| compound | symmetry | method | degree of spin polarization of the current [%] |
|---|---|---|---|
| PtSc$_2$RuO (platinum scandium ruthenium oxide) | P4/mmm | ML-r²SCAN | -5 |
| V-Mn-In compound V$_3$Mn$_4$In | P4/mmm | ML-r²SCAN | 69 |
| Sr$_6$SbAsIr | Pmmm | ML-r²SCAN | 0 |
| Mn-Ni-Zn compound Mn$_4$Ni$_{15}$Zn | P4/mmm | ML-r²SCAN | 55 |
| WCo4Ir | F-43m | ML-r²SCAN | 13 |
| ScVP (scandium vanadium phosphide) | P$\bar{6}$2m | ML-r²SCAN | -5 |
| MnTaSb$_4$ (manganese tantalum antimonide) | P2/m | ML-r2SCAN+rVV10 | 13 |
| CaCo$_6$As$_4$ (calcium cobalt arsenide) | Pbcn | ML-r²SCAN | 41 |
| CrMg4 | I4/m | ML-r²SCAN | 22 |
| Ni-Pt compound Ni$_3$Pt$_2$ | Pm | ML-r²SCAN | 42 |
| Hf40Ta6V9 | P-1 | ML-r²SCAN | -1 |
| RuMg$_2$Gd$_4$Sr$_2$O$_{12}$ | I4/mmm | ML-r²SCAN | -23 |